Source of all values: a machine-learned model estimating the named method's output, not calculations or measurements. Some random noise has been added.

Our ML-predicted HSE06 estimate of the neutral-pair binding energy (positive when the pair is more stable than its separate neutral parts) for Si occupying one O site and the Nb_Y substitutional defect side by side in Y2O3 is 3.0 eV.
Applied to HfSiO4 with the C interstitial sitting right next to Nb on the Si sublattice (remark: all defects neutral), ML-predicted HSE06 gives the pair binding energy as 4.6 eV.
Next is an overlayer of La(001) on B-ended aluminium diboride-type TiB2(0001) with 9.5 atoms of S per square nanometre at the buried interface (remark: not checked against measurements), where ML-predicted r2SCAN puts the separation energy per unit area (after relaxation, impurity kept on the side that minimizes the energy) at 1.49 J/m².
Density functional theory with ML-predicted HSE06 puts the pairing energy (isolated neutral defects minus neutral pair, positive if bound) for C with Bi occupying one C site sitting right next to Ga at a site normally held by C at 3.32 eV.
Estimated minimum segregation energy (interface minus semiconductor interior, at the most favourable site) for a single Fe interstitial at the boundary between Si(110) and a film of Pd (remark: an idealized interface) (ML-predicted r2SCAN): -2.3 eV.
The entry for the RuAl(110)-on-SrHfO3(001) (orthorhombic perovskite structure) interface carrying 7.4 Cl atoms per square nanometre (remark: this method failed a lab check: a work of adhesion's change between two substrates) records the ML-predicted r2SCAN+rVV10 relaxed film-substrate work of separation as 0.7 J/m2.
As for the Pt(001)-on-paratellurite-type TeO2(101) interface carrying C at a coverage of 1/3 ML (remark: this method failed a lab check: a work of adhesion's change between two substrates), the interfacial work of separation (both surfaces relaxed, impurity retained by the one that binds it more strongly) with ML-predicted r2SCAN+rVV10 comes out at about 0.7 J/m2.
For the work of separation of the interface between K(110) and calcium hexaboride-type YB6(111) containing S at 4.50 monolayer coverage (remark: this method has passed no lab check, and failed one on pairs that react), ML-predicted r2SCAN+rVV10 yields 0.8 J/m².
[ML-predicted HSE06] The interstitial-to-cluster binding energy for the complex formed when one Ag atom in an interstitial position joins the vacancy-centred S4V cluster in germanium (remark: all defects neutral) is about 1.9 eV.
The ML-predicted HSE06 value of the binding energy (drop in energy from two distant neutral defects to one neutral pair) for a single Nb atom replacing In next to the Pd_i defect in In2O3 (Ia-3) is 0.4 eV.
The ML-predicted HSE06 value of the pair binding strength (energy by which the neutral pair lies below its separate neutral constituents) for a complex of the Cu_i defect and Cu at an interstitial site at nearest-neighbour separation in germanium is 0.7 eV.
